The ML-estimated heat of formation of ErNp2BiO8 is -3.1 eV/atom (room temperature).